Neural-network predictions for real and hypothetical materials (not simulated directly).

## monoclinic Te8 Tm5 (space group C2/m, no. 12)
ML-r²SCAN+rVV10 results
reflectance R(λ_dip): 22.8 %

## BaHgTe2 (space group Pm)
ML-r²SCAN+rVV10 results
bulk/shear modulus ratio: 2.29

## monoclinic Ca1 O5 Os2 (space group P2/m, no. 10)
ML-DFT (r2SCAN) results
maximum on-site magnetic moment: 0.65 Bohr magnetons

## monoclinic As1 La6 P2 Sb3 (space group C2/m, no. 12)
ML-r²SCAN+rVV10 results
cohesive energy: 5.32 eV per atom

## orthorhombic Fe4 Ge8 Mn2 Ni8 Os1 (space group Cmmm, no. 65)
ML-DFT (r2SCAN) results
V/N: 12.7 Å^3/atom

## rhombohedral Cu1 Ge1 S4 Zr1 (space group R-3m, no. 166)
ML-DFT (r2SCAN) results
resistivity × MFP along the best axis: 26.3 ×10⁻¹⁶ Ω m²

## monoclinic Ag4 Al12 Cr1 Ga3 S26 (space group C2/m, no. 12)
ML-DFT (r2SCAN) results
predicted minimum direct band gap: 1.46 eV

## rhombohedral Ca3 Hg5 Ra2 Te10 (space group R3m, no. 160)
ML-r²SCAN+rVV10 and r²SCAN results
max. longitudinal piezo coefficient e: 0.19 C/m²